Rough figures, taken from calculations and perturbed at random

Formula; Symmetry; System; Functional; Remark; Result
wurtzite GaN; P63mc; nearest-neighbour pair of Fe substituting for Ga and the Li-on-Ga substitution; approximate HSE06; -; 0/-1 charge-state transition energy above the VBM 0.46 eV
diamond (C); -; 1NN complex of the P-on-C substitution with a single O atom replacing C; approximate HSE06; -; ε(+2/+1) referenced to the valence band edge 0.36 eV
monoclinic ZrO2; -; La on Zr's site; approximate HSE06; "the host may rearrange around La_Zr(+1); the host may rearrange around La_Zr(+2)"; position of the +2/+1 level above the VBM 0.29 eV
α-quartz SiO2; -; Ga at a site normally held by Si in the first coordination shell of P substituting for Si; approximate HSE06; the host may rearrange around Ga_Si–P_Si(-2); transition level for 0/-2 relative to the VBM 6.32 eV